Learned estimates of DFT results

| crystal | space group | case | functional | remark | result |
|---|---|---|---|---|---|
| Mg2Ge3O8 | #12 | magnesium-site cobalt | ML-DD-RSH-CAM | further charges may be stable | transition level ε(0/-1) measured from the VBM 6.59 eV |
| Al2Zn4Se7 | #11 | - | ML-r2SCAN | - | formation enthalpy -0.88 eV/atom |
| amorphous W64Sc36 oxide | - | - | ML-r2SCAN | a learned potential made the glass | static relative permittivity εr 11.9 |
| amorphous SiO2/HfO2 with a dipole layer of Ge oxide | - | - | ML-r2SCAN | a learned potential made the glass; this method failed a lab check; the HfO2 is largely crystalline | Vth shift -0.060 V |
| CoTiW2S6 | P-62m | - | ML-r2SCAN | - | electron-phonon resistivity at 300 K 91 μΩ cm |
| amorphous ScNiCu (atomic ratio Sc:Ni:Cu = 75:21:4) | - | - | ML-r2SCAN | a learned potential made the glass | per-atom formation energy -0.14 eV/atom |
| BiYO3 | C2 | - | ML-r2SCAN | without LO-TO splitting | highest optical phonon frequency at Γ 608 cm^-1 |
| Sc2Au4ZnIn | #166 | (0001) facet | ML-r2SCAN | - | surface formation energy 1.00 J m⁻² |
| amorphous Zr–Sr–Sc–O–N (28.7 at.% Zr, 6.8 at.% Sr, 2.3 at.% Sc, 51.7 at.% O and 10.6 at.% N) | - | - | ML-r2SCAN+rVV10 | a learned potential made the glass | per-atom formation energy -3.25 eV/atom |
| I4/mmm Mn2Au(001) on top of P4/nmm MoO3(001) | - | - | ML-r2SCAN+rVV10 | this method failed a lab check | work of separation (WoS) 2.36 J m⁻² |
| V2AlB6 | P6/mmm | (11-21) surface | ML-r2SCAN | - | surface formation energy 2.07 J m⁻² |
| SrTe2RhIrB4 | P2 | (001) surface | ML-r2SCAN | - | surface formation energy 0.63 J m⁻² |
| InxAl1−xP (x = 0.25)–AlxGa1−xAs (x = 0.3125) heterointerface on GaAs0.8125P0.1875(001) | - | - | ML-HSE06 + spin-orbit coupling | this method failed a lab check | valence-band offset (In0.25Al0.75P minus Al0.3125Ga0.6875As) -0.74 eV |
| Y2RhSi3 | #191 | - | ML-r2SCAN | - | shear modulus 72 GPa |
| FeCoPt | #107 | vacancy-mediated platinum self-diffusion, path: the easiest | ML-r2SCAN on a learned potential's paths | - | migration barrier 1.37 eV |
| indium(III) arsenide | #186 | arsenic-site tellurium | ML-r2SCAN+rVV10 with HSE06 band edges | further charges may be stable | transition level ε(+1/0) measured from the VBM 0.47 eV |